Approximate values from a learned model for possibly hypothetical materials (not first-principles results).

Compound; Symmetry; Theory; Plasma energy ħω_p [eV]
orthorhombic Sr2Mg4Ge3Rh8; #51; ML-r²SCAN; 3.35